La2Co4GeSn3 [P4mm, No. 99]
functional: ML-r2SCAN
elastic stiffness C11: 152 GPa

TiNi12Zn3 [Imm2, No. 44]
functional: ML-r2SCAN
elastic stiffness C11: 295 GPa